an ML model of a learned potential gives amorphous titanium silicon lanthanum oxynitride (Ti0.43Si0.3La0.27O1.451N0.276) a mass per unit volume of 4.5 g cm⁻³.